{"formula": "SrGeF₆", "sg": "Fm3̄m", "xc": "ML-r²SCAN", "electron effective mass m* [m₀]": 0.7}